ML estimates for possibly hypothetical materials (not calculations):

## AlGe2Pd3 in P6/mmm
ML-r²SCAN results
rms Fermi velocity: 6.79 ×10⁵ m/s

## Mg3Ni2W in Fd-3m
ML-r²SCAN results
rms Fermi velocity: 2.50 ×10⁵ m/s

## PdSi3Y2 in P6/mmm
ML-r²SCAN results
rms Fermi velocity: 5.01 ×10⁵ m/s

## InZn3Zr5 in P6_3/mcm
ML-r²SCAN results
rms Fermi velocity: 2.34 ×10⁵ m/s

## Mo6V2W2Zr5 in P2_1
ML-r²SCAN results
rms Fermi velocity: 3.11 ×10⁵ m/s

## Sc5Pt3 in Cmmm
ML-r²SCAN results
rms Fermi velocity: 2.92 ×10⁵ m/s

## Mg14Pd2SnZn7 in Pm
ML-r²SCAN results
rms Fermi velocity: 7.12 ×10⁵ m/s

## BRu in P-6m2
ML-r²SCAN results
rms Fermi velocity: 7.25 ×10⁵ m/s

## TaWS in P4/nmm
ML-r²SCAN results
rms Fermi velocity: 5.05 ×10⁵ m/s

## Sr2TiIrO6 in P21/c
ML-r²SCAN results
rms Fermi velocity: 2.59 ×10⁵ m/s

## La6S14ScSn2 in P3
ML-r²SCAN results
rms Fermi velocity: 1.77 ×10⁵ m/s

## LaHoAl2Zn in Pmmm
ML-r²SCAN results
rms Fermi velocity: 4.13 ×10⁵ m/s

## CuIr5Zn4 in Cm
ML-r²SCAN results
rms Fermi velocity: 4.58 ×10⁵ m/s

## GaPtZn2 in Fm-3m
ML-r²SCAN results
rms Fermi velocity: 12.0 ×10⁵ m/s

## AgGa2Pd9 in P4/mmm
ML-r²SCAN results
rms Fermi velocity: 3.46 ×10⁵ m/s

## Co3RhSb2 in Cmmm
ML-r²SCAN results
rms Fermi velocity: 3.97 ×10⁵ m/s